Ni2P on AlGaN2(000-1) was studied in ML-r2SCAN with HSE06 band edges (remark: this method failed a lab check), where its n-type Schottky barrier height equals 1.68 eV. La4Sc3Zn7Pd27 (#44) was studied in ML-r²SCAN, where its estimated E_gap equals 0.00 eV. Within ML-r2SCAN+rVV10 with HSE06 band edges, InP (110) on a SrTiO3 (110) substrate is found to have a VBM of the film relative to the substrate of 2.57 eV. Within ML-r2SCAN+rVV10, a dilute Co impurity in Bi (#166) is found to have a solution energy E_sol (elemental solute reference) of 2.28 eV. Within ML-HSE, KSiH3 (P21/m) is found to have an estimated E_gap of 2.79 eV. Sr0.5Ca0.5SnO3/PbHfO3 on SrSnO3(001) was studied in an ML model of a dielectric-dependent hybrid+SOC (remark: this method failed a lab check), where its VBM of the first layer relative to the second layer equals -1.49 eV. Within ML-r2SCAN+rVV10, amorphous Ti68Nb23Si9 oxide (remark: a learned potential made the glass) is found to have a Young's modulus of 102 GPa. Within ML-r2SCAN+rVV10, amorphous Ti58Hf42 oxynitride with 48% N (remark: a learned potential made the glass) is found to have a density ρ of 6.84 g/cm³. Si0.76Sr0.2Mg0.04O0.844N0.611 glass was studied in ML-r2SCAN+rVV10 (remark: a learned potential made the glass), where its Young's modulus equals 110 GPa. Ba3Sc2Cr6Ga7Cu8 (#136) was studied in ML-r²SCAN, where its room-temperature resistivity equals 90 μΩ-cm. Within ML-r²SCAN, K3MgNi8 (#160) is found to have a ΔE_f of 0.26 eV atom⁻¹. Within ML-r2SCAN+rVV10, Sb46Se33S21 glass (remark: a learned potential made the glass) is found to have a density ρ of 4.95 g/cm³. a Ca3Y3N5(1-45) slab (#2) (from the bulk band edges) was studied in ML-HSE, where its ionization potential equals 3.17 eV. Within ML-r²SCAN, S in the Pd matrix (T = 600 K) is found to have a Gibbs energy of GB segregation of -1.08 eV. Within ML-r²SCAN, V4SiTe4S4 (F-43m) is found to have an average electron effective mass of 1.20 m_0. A Si_N center in Y2(CN2)3 (#167) was studied in ML-r2SCAN with HSE06 band edges (remark: further charges may be stable), where its acceptor level (-1/0) above E_v equals 3.12 eV. Within ML-r2SCANh, HfTi16Zr7O48 (#12) is found to have a ΔE_f of -3.48 eV atom⁻¹. a Ba3AsN(102) slab (#62) (from the bulk band edges) was studied in ML-HSE, where its ionization potential equals 2.24 eV. Within ML-r2SCAN, quasi-harmonic to first order, P2Pd (#63) is found to have a r²SCAN orientation-averaged coefficient of linear thermal expansion at room temperature of 6.2 ppm/°C. Within ML-r²SCAN, a Ca4LaBiTa2O12(001) slab (#4) is found to have a surface energy per unit area of 1.05 J m-2. the Mo3Ge–ZnS (110) interface was studied in ML-r²SCAN, where its specific interface energy γ_i equals 1.49 J m-2. (Ta2O5)0.635(SiO2)0.261(Y2O3)0.104 glass was studied in ML-r2SCAN with HSE06's shift (remark: a learned potential made the glass; this method failed a lab check), where its estimated Tauc gap equals 4.81 eV. (Al2O3)0.47(P2O5)0.29(Y2O3)0.24 glass was studied in ML-r2SCAN with HSE06's shift (remark: a learned potential made the glass; this method failed a lab check), where its estimated Tauc gap equals 6.56 eV. Y6Al2ZnIr6 (#215) was studied in ML-r²SCAN, where its modulus of elasticity in shear equals 39.1 GPa. Al2(CN2)3 (#167) (at T = 300 K) was studied in ML-r²SCAN, where its lattice thermal conductivity κ_l in the absence of isotopic disorder equals 14.0 W/m·K. Within ML-r2SCAN+rVV10 with HSE06 band edges, Pnma BaCO3(100) on P6322 BaAl2O4(0001) is found to have a VBM of the film relative to the substrate of 0.22 eV. Fr2MoCl2F4 (I4/mmm) was studied in ML-r2SCAN+U+rVV10, where its effective mass of holes equals 12.1 m_0. Within ML-r2SCAN with HSE06 band edges, an Al_Ge center in Ca3BeGe4P4N4 (#2) (in the growth limit that most favours this defect) (remark: further charges may be stable) is found to have a defect formation energy with E_F halfway between the VBM and CBM of 0.42 eV. (SiO2)0.718(B2O3)0.224(Li2O)0.032(P2O5)0.026 glass was studied in ML-r²SCAN (remark: a learned potential made the glass), where its static dielectric constant ε_0 equals 3.89. Within ML-r²SCAN, a Zn16HfTh7O32(20-1) slab (#12) is found to have a surface energy per unit area of 0.96 J m-2. The (100) surface of AgRhTe4 (P21/c) was studied in ML-r2SCAN+rVV10, where its surface energy per unit area equals 0.55 J m-2. CoSn2 (101) on ZnGa2O4 (100) was studied in ML-r2SCAN+rVV10 (remark: this method failed a lab check), where its work per unit area to separate the interface into two free surfaces equals 1.35 J m-2.